In place of calculations or measurements, all entries below give a machine-learned model's estimate of what the named method would yield. Some random noise has been added.

What does estimated HSE06 give for the binding energy (separated minus paired, all defects neutral) of one Na atom in an interstitial position as a nearest neighbour of the Pd-on-Si substitution in silicon? about 1.9 eV.
Within the estimated HSE06 approximation, the defect-pair binding energy for a single B interstitial as a nearest neighbour of Pt occupying one Ge site in Ge (Fd-3m) (remark: all defects neutral) takes the value about 2.1 eV.
The estimated HSE06 value of the binding energy of the added interstitial for a vacancy decorated with four S on adjacent substitutional sites in germanium with the Hf_i defect attached (remark: all defects neutral) is 2.9 eV.
For a system consisting of the nearest-neighbour pair of Cu on the Si sublattice and the Hf interstitial in silicon, the estimated HSE06 pairing energy (isolated neutral defects minus neutral pair, positive if bound) is 2.4 eV.
Property: pair binding energy (neutral charge states, negative if unbound); system: SiGe (F-43m) containing the Ta_i defect and one S atom in place of a host Ge atom as nearest neighbours; estimated HSE06 value: about 1.6 eV.
The binding energy (separated minus paired, all defects neutral) for Ta at a site normally held by Ge as a nearest neighbour of the F_Si substitutional defect in SiGe (F-43m), according to estimated HSE06, is 2.4 eV.
Based on estimated HSE06, the pair dissociation energy (energy needed to split the neutral pair into isolated neutral defects) for the nearest-neighbour pair of La occupying one Si site and substitutional Br on the Si site in Si (Fd-3m) is estimated at about 3.5 eV.
Within estimated HSE06, the pair binding strength (energy by which the neutral pair lies below its separate neutral constituents) for a single B atom replacing Si in the first coordination shell of Ag occupying one Si site in SiGe comes to 0.6 eV.
The predicted total neutral-cluster binding energy for a monovacancy with one Mg and three C substituted in its first shell in Si (Fd-3m), using estimated HSE06, is 4.63 eV.
The estimated HSE06 number for the binding energy (neutral pair relative to its separate neutral parts, positive if bound) of an interstitial Cu atom and an extra Pt atom between lattice sites in adjacent positions in the germanium lattice is about 0.7 eV.
The estimated HSE06 result for the complex binding energy (sum of the two neutral formation energies minus that of the neutral pair) of a complex of the Ga_Si substitutional defect and a single Pt interstitial at nearest-neighbour separation in SiGe is about 1.18 eV.
The short answer is that the estimated HSE06 neutral-state binding energy for the Mg-on-Ge substitution directly beside a single As atom replacing Ge in Ge is 1.6 eV.
What does estimated HSE06 give for the neutral-pair binding energy of SiGe, ordered as zinc blende (the real alloy is random) with Sr at a site normally held by Si sitting right next to substitutional Hf on the Si site? about 0.76 eV.
